Machine-learning estimates, not calculations

* TbHg (111) grown on CsS (010): ML-predicted r2SCAN+rVV10 (remark: this method failed a lab check: work of separation) W_sep 1.85 J/m²
* Al (001)/PdCoO2 (01−12) (delafossite structure): ML-predicted r2SCAN+rVV10 (remark: this method has passed no lab check, and failed one on pairs that react) W_sep 2.81 J/m²